Crystal & Method & Remark & Bond length (mean) [Å] \\
\hline
melt-quenched amorphous silicon strontium magnesium oxide (Si$_{0.75}$Sr$_{0.21}$Mg$_{0.04}$O$_{1.75}$) & ML-r2SCAN+rVV10 & a learned potential made the glass & 1.93 \\